Read every value below as a machine-learned estimate of what the stated method would give, not as a calculation or measurement. Some random noise has been added.

The ML-r2SCAN segregation energy per atom (most stable interface position minus a position inside the semiconductor) for an interface between HfNi2Si2 (relaxed from COD 1539240) and Si(111) containing the Cr interstitial (remark: an idealized interface) is -2.13 eV.
For a single Al interstitial at the junction of Zr5Si3 and Si(111) (remark: an idealized interface), the segregation energy per dopant atom at the ML-r2SCAN level of theory is about -2.4 eV.
Using ML-r2SCAN, we find that the interface segregation energy (lowest-energy interface site minus semiconductor bulk site) for substitutional Sb at the interface of Si(111) with an overlayer of TaB2 (remark: an idealized interface) is -0.8 eV.
The table lists the ML-r2SCAN bulk-to-interface segregation energy for Ga occupying one Ge site at an interface site in the amorphous HfO2/Ge(001) stack (remark: an idealized interface; a learned potential made the glass) as 0.04 eV.
For the segregation energy (minimum dopant energy over interface sites minus its energy within the semiconductor) of an interstitial Mn atom where Eu meets Si(001) (remark: an idealized interface), ML-r2SCAN yields -2.4 eV.
For reference, the ML-r2SCAN interface segregation energy for substitutional Al on the Si site at an interface site in the Y/Si(110) stack (remark: an idealized interface) is -0.73 eV.
For a single Ti interstitial at the boundary between SiGe(110) and a film of V (remark: an idealized interface), the minimum segregation energy (interface minus semiconductor interior, at the most favourable site) at the ML-r2SCAN level of theory is about -2.3 eV.
